A fitted model's guesses for real and hypothetical materials

[ML-r2SCAN] Sc on Ga2AsSb(001): interface energy = -2.91 J/m²
[ML-r2SCAN and r2SCAN+rVV10] Ca₉Hg₂Te₂Pb₃S₁₈ [Pm, no. 6]: electronic permittivity = 6.98
[ML-r2SCAN] Gd₃Co₄Al₄ [I-43m, no. 217]: shear modulus = 40.6 GPa
[ML-r2SCAN] NaFeO2 [Pna21], (110) surface: ionization potential = 3.95 eV
[ML-r2SCAN+rVV10 with HSE06 band edges] Ag₃PO₄ (100) deposited on cubic ZrO₂ (110): valence offset (film less substrate) = 0.45 eV
[ML-r2SCAN] PdCu₆Ge [Cm, no. 8]: plasma frequency = 5.77 eV
[an ML model of a dielectric-dependent hybrid + spin-orbit coupling] KTaO₃/NaSbO₃ heterojunction, pseudomorphic on LSAT(001) (remark: this method failed a lab check): hole barrier from the first layer into the second = 0.65 eV
[ML-r2SCAN+rVV10 with HSE06 band edges] AgAlTe₂ (110) deposited on GaSe (0001) [P6₃/mmc]: valence offset (film less substrate) = -0.04 eV
[ML-r2SCAN on a learned potential's paths] ZrCoTa₂B [P4/mmm, no. 123], interstitial Ta diffusion, path: the easiest: migration barrier = 0.77 eV
[ML-r2SCAN+rVV10] Cs₂AsWS₃ [P-62m, no. 189], T = 300 K: isotopically pure lattice thermal conductivity = 0.81 W/(m K)
[ML-r2SCAN] SnSiTe₃ [P-31m, no. 162], neutral Te monovacancy, Te-rich growth conditions: formation energy = 1.33 eV
[ML-r2SCAN] Sr2CaWO6 [Fm-3m], (110) surface: ionization potential = 5.37 eV